At the ML-r2SCAN meta-GGA level, the TbRhSn (30-32) surface in P-62m shows a work function of 3.82 eV. According to ML-r2SCAN meta-GGA, the (110) surface plane of tin (Sn) in Im-3m has a work function of 4.20 eV. At the ML-r2SCAN meta-GGA level, the (102) surface of Al6CuNi2Pd3 in I4/mcm shows a work function of 4.60 eV. At the ML-r2SCAN meta-GGA level, the La3Ge2 (40-1) surface in C2/m shows a work function of 2.78 eV. At the ML-r2SCAN meta-GGA level, the (001) surface of ScRh2Sn2 in Pmmn shows a work function of 4.43 eV. At the ML-r2SCAN meta-GGA level, the (116) surface of Ni2Pd5Sn in I4/mmm shows a work function of 4.67 eV. According to ML-r2SCAN meta-GGA, the (10-10) surface of Co2VGe in P63/mmc has a work function of 4.89 eV. According to ML-r2SCAN meta-GGA, the (111) surface of TiNi2Ga in Fm-3m has a work function of 4.68 eV.